Compound  Symmetry  Method  Atomisation energy per atom [eV per atom]
Se2MgSbAs  P21/m  ML-r2SCAN+rVV10  3.2
Ta2Nb8Se9S3  Cmm2  ML-DFT-r2SCAN  5.5
Zr3As3SO4  R-3  ML-DFT-r2SCAN  5.9
Cs6Na2CaHg3S8  P-1  ML-DFT-r2SCAN  2.8
PrAg2In  Fm-3m  ML-DFT-r2SCAN  3.4
Bi2MgS  Cmcm  ML-r2SCAN+rVV10  3.0
CaIn3Ag5Bi6Te2O15  C2/m  ML-DFT-r2SCAN  3.8
ScAu2AcSn2  P-4m2  ML-DFT-r2SCAN  4.4